Estimated by a model fitted to DFT

* Pd(001) on MoB(110) (α-MoB structure): ML-r2SCAN+rVV10 (remark: this method has passed no lab check, and failed one on pairs that react) interfacial cleavage energy 4.16 J/m2
* cubic copper (100)/hexagonal manganese arsenide (10-10) junction: ML-r2SCAN+rVV10 work of separation (WoS) 1.98 J/m2